triclinic MoZnP₂O₈F₂ (P1̄) was studied in ML-r2SCAN+U (remark: without LO-TO splitting), where its highest zone-center phonon equals 1208 cm⁻¹.
glassy Al₂₄.₉Mg₁₁B₆.₃O₅₇.₈ was studied in ML-r2SCAN+rVV10 (remark: a learned potential made the glass), where its density equals 2.91 g/cm³.
orthorhombic NiK₂F₄ (Fmm2) was studied in ML-r2SCAN+U+rVV10, where its formation energy equals -2.73 eV per atom.
Ge on Al's site in Ag2Al2TeS3 (C2) was studied in ML-DD-RSH-CAM (remark: further charges may be stable), where its transition level above valence band (+1/0) equals 2.11 eV.
Within ML-RPBE, the hexagonal In₄Ba₇ (202̄3) surface (P6̄m2) is found to have an adsorption energy of CH3 by RPBE of 0.43 eV.
orthorhombic ErAsTe (Pnma) was studied in ML-r2SCAN+rVV10, where its formation energy equals -1.36 eV per atom.
Within ML-r2SCAN, the rhombohedral Ga₅Ca₂ (011̄2) surface (R3̄m) is found to have a surface energy of 0.78 J/m².
Within ML-PBEsol, Y12Sn9Ge7Rh29 (R3m) is found to have a phonon-limited resistivity at 300 K of 65 μΩ cm.
Within ML-r2SCAN, Tl2SnF4 (I4/mmm) is found to have a bulk modulus of 28.0 GPa.
Within ML-r2SCAN, a neutral vacancy on the Nb sublattice (VNb) in rhombohedral Cu₃Nb₃Se₄N₄ (R3̄) (Nb-rich conditions) is found to have a formation energy of 6.71 eV.
Within an ML model of the study of adsorption in HSE06 (starting from r2SCAN's structures), the tetragonal EuLi₄N₂ (100) surface (I4₁/amd) is found to have an adsorption energy of O by HSE06 of -1.19 eV.
Within ML-r2SCAN+rVV10, glassy Ge/Ga-doped ZrO₂ (13 cation % Ge and 8 cation % Ga) (remark: a learned potential made the glass) is found to have a formation energy of -3.31 eV/atom.
the orthorhombic In₂Sc₆Th (010) surface (Ama2) was studied in ML-r2SCAN, where its surface energy equals 1.23 J/m².
bilayer NbPd2Te2 was studied in ML-r2SCAN+rVV10 (remark: this method failed a lab check), where its work of separation equals 0.387 J/m².
Within ML-r2SCAN with HSE06 band edges, Fe3Ge on GaN(0001) (remark: this method failed a lab check) is found to have an electron barrier of 1.12 eV.
Within ML-rev-vdW-DF2, monoclinic Th₂SiH₂S (P2/m) is found to have a formation energy of -1.01 eV per atom.
Within ML-r2SCAN+rVV10, 1L MoSSe (Se side down) on a RuAl (110) electrode is found to have a unrelaxed work of separation of 1.33 J/m².
a film of tetragonal Zr₂Si (211) on trigonal SnO₂ (0001) was studied in ML-r2SCAN+rVV10 (remark: this method failed a lab check), where its work of separation equals 3.60 J/m².
A vacancy on the P sublattice (VP) in tetragonal In₂AsP (P4̄m2) was studied in ML-r2SCAN with HSE06 band edges (remark: further charges may be stable), where its transition level above valence band (+1/0) equals 0.77 eV.
A Cl atom occupying an O lattice site (ClO) in monoclinic MnAl₄O₈ (C2/m) (in the growth environment that most promotes this defect) was studied in ML-r2SCAN with HSE06 band edges (remark: further charges may be stable), where its formation energy with Fermi level in mid gap equals 1.39 eV.
Within ML-r2SCAN, orthorhombic HfCaS₃ (Cmcm) is found to have a mean lattice thermal conductivity with one isotope of each element at 300 K by the Boltzmann equation in r2SCAN of 3.4 W/(m K).
Mo₈P₅/InP (110) was studied in ML-r2SCAN, where its interface energy equals 1.20 J/m².
Within ML-r2SCAN, crystalline NbRh on amorphous ZrO2 with 4.5 O/nm² between them (remark: a learned potential made the glass) is found to have a unrelaxed work of separation of 3.75 J/m².
Within ML-r2SCAN, hexagonal Li₂O₂ (P6₃/mmc) is found to have a static dielectric constant of 8.8.
glassy Zr₁₇.₁Si₇.₃Hf₅.₉Sr₄.₅O₆₅.₂ was studied in ML-r2SCAN (remark: a learned potential made the glass), where its static dielectric constant equals 15.9.
Within ML-r2SCAN+rVV10, glassy Si₂₆.₃B₉.₉Mg₁.₉O₄₇N₁₄.₉ (remark: a learned potential made the glass) is found to have a density of 2.32 g/cm³.
Within ML-r2SCAN, monoclinic ZrHfCd₂O₆ (P2₁/c) (at a temperature of 300 K) is found to have an isotopically pure lattice thermal conductivity of 2.91 W/(m K).
Within ML-r2SCAN, the (010) surface of Sc4Y2O9 (C2/m) is found to have an ionization energy of 5.17 eV.
triclinic AgCu₃Ca₂As₄ (P1̄) was studied in ML-r2SCAN, where its formation energy equals -0.54 eV per atom.
the tetragonal SnHfO₃ (110) surface (P4₁) was studied in ML-r2SCAN, where its surface energy equals 0.74 J/m².
tetragonal TiZrMg (P4mm) was studied in ML-r2SCAN, where its plasma frequency equals 2.89 eV.
the tetragonal CrAlSbO₆ (100) surface (P4₂nm) (from the bulk band edges) was studied in ML-HSE06, where its ionization energy equals 8.83 eV.